Output of a DFT surrogate for real and hypothetical materials (not first-principles results).

According to ML-r2SCAN+rVV10, Ce2RePb4S2Cl28 (P63/mmc) has a largest sphere-integrated spin magnetic moment of 1.56 μ_B.

At the ML-r2SCAN+U level, SrCoV(SbO4)2 (P-1, No. 2) shows a bulk modulus −V(∂P/∂V) of 47 GPa.

According to ML-DFT (r2SCAN), Ti5CSb3 (P63/mcm, No. 193) has an imaginary permittivity ε″ at 633 nm of 20.0.

At the ML-DFT (r2SCAN) level, HfRu4Pt2Ge (P4/mmm, No. 123) shows a volume-specific absorption cross-section σ_abs/V of a small sphere in H₂O (700–1350 nm) of 3.64 μm²/μm³.

According to ML-r2SCAN+U, CsSn2FeF8 (P-1, No. 2) has a net magnetization of 0.001 μ_B/atom.

According to ML-r2SCAN+rVV10 shifted to the HSE06 gap, Ti4H8S16O2 (P-1, No. 2) has a n at 589 nm of 2.87.

According to ML-r2SCAN+D4, TcO3 (P-1) has a density ρ of 4.55 g/cm^3.

According to ML-DFT (r2SCAN), Sr3WTi2O9 (Cm, No. 8) has a vibrational Helmholtz free energy at 1000 K of -249 meV atom⁻¹.